Formula & Symmetry & Method & Electronic density of states at the Fermi level N(EF) [per eV per atom] \\
\hline
Ba2RuAuN & P4/mmm & ML-r2SCAN+rVV10 & 0.373 \\
PdRhAs2 & Cmmm & ML-DFT (r2SCAN) & 0.457 \\
AuLa5Zn4 & P4/mmm & ML-DFT (r2SCAN) & 0.88 \\
Sr2Fe3Au4Al & P-4m2 & ML-DFT (r2SCAN) & 0.517 \\
LaPdAuAl & P-6m2 & ML-DFT (r2SCAN) & 0.570 \\
Ba2In13 & P-1 & ML-DFT (r2SCAN) & 0.396 \\
SbTeSe & C2/m & ML-r2SCAN+rVV10 & 0.0248 \\
CrRh9In2 & P4/mmm & ML-DFT (r2SCAN) & 0.91 \\